Predictions of a model fitted to DFT:

C2 Hg1 O6 Zn1 (#148) | ML-r2SCAN | electronic contribution to the dielectric constant from r2SCAN 3.6
Cl2 Li1 O2 Ta1 (#38) | ML-r2SCAN | electronic contribution to the dielectric constant from r2SCAN 3.8
manganese zirconium oxide MnZrO4 (#65) | ML-HSE06, on the structure from r2SCAN | ε_inf 6.0
elpasolite-type (NH4)2NaInF6 | ML-r2SCAN | ε_inf 2.1
B1 Ba2 I1 N2 (#11) | ML-HSE06 | ε_inf 3.6
phosphorus pentoxide (P2O5) (#82) | ML-r2SCAN | electronic contribution to the dielectric constant from r2SCAN 2.4
lithium zirconate (Li2ZrO3) (#36) | ML-HSE06 | ε_inf 3.2
strontium barium mercury sulfide Sr8BaHg7S16 (#2) | ML-r2SCAN | electronic contribution to the dielectric constant from r2SCAN 5.0
LiH4Sr2PCl6 (P2/c) | ML-r2SCAN | ε_inf 2.7
tantalum vanadium nitride Ta3V3N10 (#63) | ML-HSE06 | ε_inf 11
Sr8Y3AlSb4O24 (I4) | ML-r2SCAN | ε_inf 3.7
NbO(AsO4) (C2/c) | ML-HSE06 | ε_inf 3.9
sodium zinc carbide Na2ZnC4 (#12) | ML-HSE06 | ε_inf 3.4
K2CuCr4O14·2H2O (#2) | ML-HSE06 | ε_inf 2.9
AgLiO2 (P63/mmc) | ML-r2SCANh | ε_inf 5.6
C1 Ga3 Ge1 N3 (#31) | ML-r2SCAN | ε_inf 6.0
barium gadolinium selenide BaGd2Se6 (#6) | ML-r2SCAN | ε_inf 9
NiFeO(TaO4) (Pnma) | ML-r2SCAN+U and HSE06 | ε_inf 4.7
tantalum scandium oxide TaSc3O7 (#1) | ML-r2SCAN | electronic contribution to the dielectric constant from r2SCAN 4.7
Gd2SnO5 (Pnma) | ML-PBEsol | ε_inf 4.6
anti-Ruddlesden-Popper Ca4P2O | ML-HSE06 | ε_inf 6.3
Bi2 Ca3 O6 (#15) | ML-r2SCAN | ε_inf 4.4
SrTiB6Se3S9 (Cm) | ML-r2SCAN | electronic contribution to the dielectric constant from r2SCAN 7.0
Hg4 I6 Te2 Zn1 (#40) | ML-r2SCAN | electronic contribution to the dielectric constant from r2SCAN 5.9
erbium palladium antimonide ErPdSb (#216) | ML-r2SCAN | ε_inf 16
cesium sodium cadmium oxide CsNaCd3O4 (#8) | ML-r2SCAN | electronic contribution to the dielectric constant from r2SCAN 4.5
lithium vanadium tungsten telluride Li2VWTe6 (#1) | ML-HSE06 | ε_inf 14
Sm7EuPuZr7F56 (P1) | ML-HSE06 | ε_inf 2.2
yttrium magnesium zirconium oxide Y2MgZrO6 (#14) | ML-r2SCAN | ε_inf 4.1
Cu2MoO4 (Pnma) | ML-r2SCAN | electronic contribution to the dielectric constant from r2SCAN 6.9
Zn3MnTe4 (I-42m) | ML-PBEsol+U, on the structure from r2SCAN | ε_inf 8
C4 K2 N4 Pd1 S4 (#5) | ML-r2SCAN | electronic contribution to the dielectric constant from r2SCAN 3.4